Estimated by a model fitted to DFT

a cubic HoTe(100)/tetragonal V5Si3(100) stack was studied in surrogate r²SCAN+rVV10, where its work of separation equals 2.2 J/m².
Within surrogate r²SCAN+rVV10, P63/mmc Ti3AlC2(0001) on R-3m KSmS2(0001) (remark: this method failed a lab check: work of separation) is found to have a work of separation of 0.37 J/m².
Fm-3m Mg2Sn(111) on Cmc21 Si2N2O(100) was studied in surrogate r²SCAN+rVV10, where its work of separation equals 1.94 J/m².
Within surrogate r²SCAN+rVV10, a monoclinic BaBiO3(10-1)/monoclinic YTaO4(010) stack is found to have a work of separation of 1 J/m².
Within surrogate r²SCAN+rVV10, an orthorhombic LaAsTe(001)/monoclinic BaBiO3(010) stack is found to have a work of separation of 1.77 J/m².
Within surrogate r²SCAN+rVV10, a hexagonal Ru(0001)/rhombohedral Ni3C(11-23) stack is found to have a work of separation of 4.76 J/m².
Within surrogate r²SCAN+rVV10, a cubic NdS(100)/orthorhombic Cu3Al(001) stack is found to have a work of separation of 1.69 J/m².
an orthorhombic Sr3As4(110)/cubic PtP2(100) stack was studied in surrogate r²SCAN+rVV10, where its work of separation equals 1.28 J/m².
Within surrogate r²SCAN+rVV10, an orthorhombic Sr2Ge(010)/tetragonal CdAs2(100) stack is found to have a work of separation of 1.54 J/m².
Within surrogate r²SCAN+rVV10, a trigonal Ag2F(01-11)/cubic YPtSb(110) stack (remark: this method failed a lab check: work of separation) is found to have a work of separation of 2.49 J/m².
Pnma TcP3(100) on R-3c Cr2O3(10-11) was studied in surrogate r²SCAN+rVV10, where its work of separation equals 1.88 J/m².
P-6m2 WC(10-10) on Pm-3m ZrIr3(111) was studied in surrogate r²SCAN+rVV10, where its work of separation equals 4.92 J/m².
Within surrogate r²SCAN+rVV10, I4/mmm NbGa3(112) on Fm-3m K2Pt(110) (remark: this method failed a lab check: work of separation) is found to have a work of separation of 1.38 J/m².
Within surrogate r²SCAN+rVV10, a tetragonal Zr3GeO8(001)/cubic RbBr(100) stack is found to have a work of separation of 0.39 J/m².
Within surrogate r²SCAN+rVV10, an orthorhombic TaB(010)/orthorhombic Cs2P3(001) stack (remark: this method failed a lab check: work of separation) is found to have a work of separation of 0.68 J/m².
Within surrogate r²SCAN+rVV10, a cubic RuAl(110)/cubic Nb(110) stack is found to have a work of separation of 4.74 J/m².
a cubic LaSn3(111)/trigonal CaIr2P2(0001) stack was studied in surrogate r²SCAN+rVV10 (remark: this method failed a lab check: work of separation), where its work of separation equals 2.02 J/m².
Within surrogate r²SCAN+rVV10, La(111) on LaPO4(010) (monazite structure) (remark: this method failed a lab check: a work of adhesion's change between two substrates) is found to have a work of separation of 0.96 J/m².
a cubic HfW2(100)/hexagonal Dy(10-10) stack was studied in surrogate r²SCAN+rVV10, where its work of separation equals 3.79 J/m².
Within surrogate r²SCAN+rVV10, a K(110) coating on B-ended MoB2(0001) (remark: this method has passed no lab check, and failed one on pairs that react) is found to have a work of separation of 1.67 J/m².
Within surrogate r²SCAN+rVV10, a tetragonal NbAs(103)/tetragonal Mo3B2(110) stack is found to have a work of separation of 3.58 J/m².
a hexagonal Sr(10-11)/hexagonal Pd2Ge(10-10) stack was studied in surrogate r²SCAN+rVV10, where its work of separation equals 2.17 J/m².
Within surrogate r²SCAN+rVV10, an orthorhombic ZrSi2(021)/cubic Pt(110) stack is found to have a work of separation of 4.98 J/m².
a tetragonal Ba2SnO4(001)/rhombohedral Ba2BiSbO6(01-12) stack was studied in surrogate r²SCAN+rVV10, where its work of separation equals 0.84 J/m².
Within surrogate r²SCAN+rVV10, a cubic TiRe(100)/orthorhombic InOF(100) stack (remark: this method failed a lab check: work of separation) is found to have a work of separation of 2.95 J/m².
Hf(0001) on SnO(001) (litharge structure) was studied in surrogate r²SCAN+rVV10 (remark: this method failed a lab check: a work of adhesion's change between two substrates), where its work of separation equals 1.55 J/m².
Within surrogate r²SCAN+rVV10, Fd-3m C(100) on I4/mmm Ba2ZrO4(001) is found to have a work of separation of 0.62 J/m².
a cubic Pb(100)/hexagonal YCo5(0001) stack was studied in surrogate r²SCAN+rVV10, where its work of separation equals 2.31 J/m².
Within surrogate r²SCAN+rVV10, Pnma CoB(110) on Pbcn FeAl3Si2(001) is found to have a work of separation of 3.86 J/m².
a hexagonal TaB2(10-11)/cubic ZnTe(111)B stack was studied in surrogate r²SCAN+rVV10 (remark: this method failed a lab check: work of separation), where its work of separation equals 0.74 J/m².
a cubic LaNi2(110)/cubic KF(100) stack was studied in surrogate r²SCAN+rVV10 (remark: this method failed a lab check: work of separation), where its work of separation equals 0.52 J/m².
Within surrogate r²SCAN+rVV10, a rhombohedral Al2O3(01-12)/hexagonal BeO(10-10) stack is found to have a work of separation of 1.18 J/m².